Machine-learning estimates, not calculations

Ta₃N₅(001) deposited on Ca₂Ga₂O₅(010) by surrogate r2SCAN+rVV10 => work of separation (WoS) 1.9 J/m^2
Th(100) deposited on Na₃P(10-10) by surrogate r2SCAN+rVV10 (remark: this method failed a lab check: work of separation) => work of separation (WoS) 0.8 J/m^2
Co₂FeAl(111) deposited on Rb₂PtS₂(011) by surrogate r2SCAN+rVV10 (remark: this method failed a lab check: work of separation) => work of separation (WoS) 1.2 J/m^2
Mo(110) deposited on Rb₂O(110) by surrogate r2SCAN+rVV10 (remark: this method failed a lab check: work of separation) => work of separation (WoS) 1.2 J/m^2
C2/m Nb2Se(001) on Pm-3n V3Ge(110) by surrogate r2SCAN+rVV10 => work of separation (WoS) 2.9 J/m^2
Cu₂HgSiS₄(110) deposited on TbVO₄(110) by surrogate r2SCAN+rVV10 => work of separation (WoS) 0.5 J/m^2
Bi₂SiO₅(110) deposited on SrCN₂(01-12) by surrogate r2SCAN+rVV10 => work of separation (WoS) 1.2 J/m^2
Co₂MnSn(111) deposited on Ca₂PI(0001) by surrogate r2SCAN+rVV10 (remark: this method failed a lab check: work of separation) => work of separation (WoS) 0.8 J/m^2